Surrogate-model predictions

compound; space group; case; method; remark; result
beta-Ga2O3; C2/m; F on O's site next to interstitial Ga; surrogate HSE06; -; binding energy Eb (Fermi energy at the conduction band edge, positive means attraction) 0.32 eV
α-quartz silica; -; defect pair of Hf substituting for Si and B substituting for Si; ML-predicted HSE06; shallow levels aren't counted; acceptor ionization energy (0/-1) 2.1 eV
c-indium(III) oxide; -; defect pair of Mg substituting for In and Ag substituting for In; ML-estimated HSE06; shallow levels aren't counted; (-2/-3) defect level below the bottom of the conduction band 0.56 eV
ordered Hf0.5Zr0.5O2; Pc; defect pair of Mg substituting for Zr and F substituting for O, ordered alloy phase; estimated HSE06; -; binding energy Eb (neutral defects, positive means attraction) 4.75 eV
2H-WSe2; P63/mmc; interstitial C next to interstitial K; ML-HSE06; shallow levels aren't counted; (+3/+2) defect level above the top of the valence band 0.32 eV
wurtzite gallium nitride; -; defect pair of P substituting for N and Nb substituting for Ga; estimated HSE06; -; binding energy Eb (Nb_Ga^{••} + P_N^{×} -> (Nb_Ga-P_N)^{••}, positive means attraction) 0.14 eV
cubic BAs; F-43m; Zr on B's site next to interstitial H; ML-HSE06; shallow levels aren't counted; (+1/0) defect level above the top of the valence band 0.31 eV
zinc-blende AlAs; F-43m; Be on Al's site next to Ti on Al's site; ML-HSE06; shallow levels aren't counted; acceptor ionization energy (0/-1) 1.35 eV
tetragonal STO; I4/mcm; defect pair of Sn substituting for Ti and Mo substituting for Ti; estimated HSE06; shallow levels aren't counted; donor ionization energy (+1/0) 0.3 eV
zircon-type hafnium silicate; -; defect pair of Ga substituting for Hf and C substituting for O; ML-estimated HSE06; -; binding energy Eb (C_O^{••••••} + Ga_Hf′ -> (C_O-Ga_Hf)^{•••••}, positive means attraction) 3.48 eV
β-Si3N4; P63/m; Ti on Si's site next to Ti on Si's site; ML-HSE06; shallow levels aren't counted; acceptor ionization energy (0/-1) 3.34 eV
fluorite cerium dioxide; -; defect pair of Co at an interstitial site and N substituting for O; ML-predicted HSE06; -; binding energy Eb (N_O^{••••} + Co_i^{•••} -> (N_O-Co_i)^{•••••••}, positive means attraction) -1.07 eV
IGZO; P2/m; defect pair of Sb substituting for Zn and F substituting for O, ordered alloy phase; estimated HSE06; -; binding energy Eb (F_O^{•} + Sb_Zn^{•} + 2 e⁻ -> (F_O-Sb_Zn)^{×}, positive means attraction) 0.01 eV
C; Fd-3m; Al on C's site next to interstitial Ni; ML-HSE06; shallow levels aren't counted; (+1/0) defect level above the top of the valence band 0.92 eV
diamond-cubic germanium; -; defect pair of F at an interstitial site and a substitutional Au atom; estimated HSE06; -; binding energy Eb (Fermi energy at the valence band edge, positive means attraction) 0.49 eV
C-type scandia; -; defect pair of Mn at an interstitial site and Ag substituting for Sc; ML-predicted HSE06; -; binding energy Eb (Ag_Sc′′ + Mn_i′ -> (Ag_Sc-Mn_i)′′′, positive means attraction) 0.05 eV